These calculated values have been blurred a little, so none is exact

formula; symmetry; system; functional; remark; result
wurtzite GaN; P63mc; As on N's site next to Ca on Ga's site; approximate HSE06; "As_N–Ca_Ga(+4) can rearrange into a lower defect; As_N–Ca_Ga(+4) may not be converged; As_N–Ca_Ga can rearrange into a lower defect; the host may rearrange around As_N–Ca_Ga(+4)"; ε(4+/3+) − Ev 0.6 eV
α-quartz SiO2; P3221; As on Si's site next to Ge on Si's site; approximate HSE06; -; ε(+/-) − Ev 4.86 eV
2H-WSe2; -; Ta_W-V_W pair; approximate HSE06; at or just beyond a band edge in HSE06; ε(+/0) − Ev 0.23 eV
monoclinic HfO2; P21/c; Ba on Hf's site next to interstitial F; approximate HSE06; Ba_Hf–F_i can rearrange into a lower defect; ε(-/3-) − Ev 1.78 eV
diamond-cubic Ge; Fd-3m; Al on Ge's site next to Al on Ge's site; approximate HSE06; Al_Ge–Al_Ge(0) may not be converged; ε(0/-) − Ev 0.44 eV
wurtzite AlN; -; Ti_Al-H_i pair; approximate HSE06; -; ε(-/2-) − Ev 5.59 eV
corundum (Al2O3); -; Ca_Al-N_O pair; approximate HSE06; -; ε(-/2-) − Ev 3.77 eV
beta-Ga2O3; -; Li_Ga-N_O pair; approximate HSE06; -; ε(+/0) − Ev 2.08 eV
HfZrO4 (hafnium zirconium oxide); Pc; Ga_Hf-V_O pair, atomically ordered alloy; approximate HSE06; -; ε(+/-) − Ev 4.06 eV
bixbyite In2O3; -; C_O-C_O pair; approximate HSE06; a level of C_O–C_O may be missing; ε(4+/2+) − Ev 1.5 eV
zincblende GaAs; F-43m; Ga_As-Si_As pair; approximate HSE06; -; ε(+/0) − Ev -0.02 eV
4H-SiC; -; Sc_Si-C_i pair; approximate HSE06; "Sc_Si–C_i(+3) can rearrange into a lower defect; Sc_Si–C_i(+3) may not be converged"; ε(3+/+) − Ev 0 eV